Estimates for ideal, clean interfaces

surrogate r²SCAN+rVV10 run on tetragonal MnPt (101)/cubic YMg (111) interface finished: work of separation = 2.84 J/m²
surrogate r²SCAN+rVV10 run on Im-3m Mo(110) on P-43m Cu3NbS4(110) (remark: this method failed a lab check: work of separation) finished: work of separation = 2.09 J/m²